Rough figures, taken from calculations and perturbed at random

bulk hexagonal BN, Mg atom occupying a B site beside a C atom occupying a N site; approximate HSE06; binding energy (positive if they attract) (C_N(0) + Mg_B(0) → C_N–Mg_B(0)): 1.05 eV
diamond, Be on C's site next to O on C's site; approximate HSE06; binding energy (Fermi level at mid-gap): 4.96 eV
HfO2 in Pca21, magnesium at a hafnium site beside a C_O substitution; approximate HSE06; binding energy (attraction positive) for C_O(-2) + Mg_Hf(-2) → C_O–Mg_Hf(-4): -1.3 eV
α-Al2O3, Ti at a site normally held by Al with Ge at a site normally held by Al as its nearest neighbour; approximate HSE06 (remark: some electrons of Ge_Al(-3) may be the host's own); fixed-charge binding energy for Ge_Al(-3) + Ti_Al(-1) → Ge_Al–Ti_Al(-4): 0.03 eV
β-Ga2O3, Ge_Ga substitution paired with Ge on the Ga site; approximate HSE06; binding energy (positive if they attract) (Ge_Ga(+1) + Ge_Ga(+1) → Ge_Ga–Ge_Ga(+2)): -0.67 eV
wurtzite GaN, vacancy left by a missing N atom in the first coordination shell of one Ca atom in place of a host Ga atom; approximate HSE06; charge-conserving binding energy for Ca_Ga(0) + v_N(+1) → Ca_Ga–v_N(+1): 2.07 eV